# Values estimated by a neural network

CaMn4Sn6 (I-42m) | ML-r2SCAN | imaginary dielectric function ε$_2$ (interband only) at 3 eV 15.3